ML-r2SCAN predicts that monoclinic Zn7RuHf8O32 (#12) has a formation energy of -2.38 eV per atom.
ML-r2SCAN predicts that tetragonal Hf4NiZn (#124) has a formation energy of -0.23 eV per atom.
ML-r2SCAN+rVV10 gives Cu5SrTe6 (C2/m) a formation energy of -0.32 eV per atom.
ML-r2SCAN gives cubic LiZrS2 (#227) a formation energy of -1.76 eV per atom.